# Approximate values from a learned model for known or invented materials

cesium bismuth magnesium selenide CsBiMgSe$_3$ (Cmcm), bismuth vacancy defect (Vac$_{\mathrm{Bi}}$), at the chemical potential limit most favorable to the defect / ML-r2SCAN with HSE06 band edges (remark: further charges may be stable) / ΔH$_f$ (E$_F$ = E$_{VBM}$ + E$_g$/2) 1.4 eV
C$_{32}$H$_{28}$Cl$_4$CoN$_6$O$_2$ (P$\bar{1}$) / ML-HSE06 / estimated electronic band gap 3.2 eV